Calculated results with some random noise added

When Hf on Ga's site next to interstitial O in beta-Ga2O3 is calculated with approximate HSE06, the binding energy in the neutral charge state is 2.42 eV.